Machine-learning estimates for real and hypothetical materials (not calculations):

Crystal & Space group & Functional & Predicted E$_{g}$ [eV] \\
\hline
RbB$_{4}$CN$_{3}$ & P-62m, no. 189 & ML-r2SCAN & 1.31 \\